Surrogate-model predictions

{"formula": "film of CsCl-type TiRe(110) on TaN(10-10) (P-6m2)", "xc": "estimated r2SCAN+rVV10", "ideal work of separation [J m-2]": 3.95}